Estimates for ideal, clean interfaces

1. δ-UO3 (110)/cubic GaAs (110) junction: surrogate r2SCAN+rVV10 work per unit area to separate the interface into two free surfaces 1.1 J m⁻²
2. Pm-3m PrMg(111) on P42/mnm TaO2(100): surrogate r2SCAN+rVV10 work per unit area to separate the interface into two free surfaces 2.7 J m⁻²
3. Fm-3m Co2MnSn(100) on P63/mmc AgAlO2(10-10): surrogate r2SCAN+rVV10 (remark: this method failed a lab check: work of separation) work per unit area to separate the interface into two free surfaces 2.1 J m⁻²
4. cubic YPd3 (100)/cubic CdSe (100) junction: surrogate r2SCAN+rVV10 (remark: this method failed a lab check: work of separation) work per unit area to separate the interface into two free surfaces 1.7 J m⁻²
5. Fm-3m Ag(110) on Imm2 SrSi6N8(010): surrogate r2SCAN+rVV10 (remark: this method failed a lab check: work of separation) work per unit area to separate the interface into two free surfaces 1.2 J m⁻²
6. cubic TiN (100)/TaN (10-10) [P-6m2] junction: surrogate r2SCAN+rVV10 work per unit area to separate the interface into two free surfaces 3.4 J m⁻²
7. hexagonal Pr (0001)/tetragonal AgYTe2 (100) junction: surrogate r2SCAN+rVV10 (remark: this method failed a lab check: work of separation) work per unit area to separate the interface into two free surfaces 1.5 J m⁻²
8. Pm-3m LaCd(110) on P-3m1 CaI2(0001): surrogate r2SCAN+rVV10 (remark: this method failed a lab check: work of separation) work per unit area to separate the interface into two free surfaces 0.3 J m⁻²
9. cubic LuMg (111)/rhombohedral Ni3C (01-12) junction: surrogate r2SCAN+rVV10 work per unit area to separate the interface into two free surfaces 4.5 J m⁻²
10. Au (001)/RhSi (001) (FeSi structure) interface: surrogate r2SCAN+rVV10 (remark: this method has passed no lab check, and failed one on pairs that react) reversible work per unit area to separate the interface into two free surfaces 2.4 J m⁻²
11. cubic TiC (100)/orthorhombic Ba5Sb4 (100) junction: surrogate r2SCAN+rVV10 (remark: this method failed a lab check: work of separation) work per unit area to separate the interface into two free surfaces 1.1 J m⁻²
12. cubic Cs2PtCl6 (110)/monoclinic Cu2SiS3 (010) junction: surrogate r2SCAN+rVV10 work per unit area to separate the interface into two free surfaces 0.4 J m⁻²
13. Tl (0001)/V-terminated V3Si (111) (A15 structure) interface: surrogate r2SCAN+rVV10 (remark: this method has passed no lab check, and failed one on pairs that react) reversible work per unit area to separate the interface into two free surfaces 2.2 J m⁻²
14. fcc Pt (111)/tetragonal VNi3 (001) junction: surrogate r2SCAN+rVV10 work per unit area to separate the interface into two free surfaces 5.8 J m⁻²
15. C15 PrMg2 (100)/tetragonal NbP (001) junction: surrogate r2SCAN+rVV10 work per unit area to separate the interface into two free surfaces 2.9 J m⁻²
16. cubic ScAl3 (100)/bcc Nb (111) junction: surrogate r2SCAN+rVV10 work per unit area to separate the interface into two free surfaces 3.6 J m⁻²
17. orthorhombic Nb3B4 (001)/L12 CuAu3 (110) junction: surrogate r2SCAN+rVV10 work per unit area to separate the interface into two free surfaces 3.8 J m⁻²
18. monoclinic Ni5Ge3 (110)/hexagonal Sr (10-11) junction: surrogate r2SCAN+rVV10 work per unit area to separate the interface into two free surfaces 2.2 J m⁻²
19. cubic LaMg (100)/tetragonal Hf3Si2 (111) junction: surrogate r2SCAN+rVV10 work per unit area to separate the interface into two free surfaces 2.5 J m⁻²
20. orthorhombic PtO2 (100)/rutile CoF2 (100) junction: surrogate r2SCAN+rVV10 work per unit area to separate the interface into two free surfaces 2.5 J m⁻²
21. delafossite PtCoO2 (11-20)/trigonal Ag2F (01-11) junction: surrogate r2SCAN+rVV10 work per unit area to separate the interface into two free surfaces 1.9 J m⁻²
22. P4/mmm TiAlN2(001) [rock salt (100)] on I4/mmm Gd2BiO2(001): surrogate r2SCAN+rVV10 work per unit area to separate the interface into two free surfaces 2 J m⁻²
23. Ag(111) on ZrSi(111) (FeB structure): surrogate r2SCAN+rVV10 (remark: this method has passed no lab check, and failed one on pairs that react) reversible work per unit area to separate the interface into two free surfaces 2.2 J m⁻²
24. C15 LuIr2 (111)/trigonal Ti6O (0001) junction: surrogate r2SCAN+rVV10 work per unit area to separate the interface into two free surfaces 6.2 J m⁻²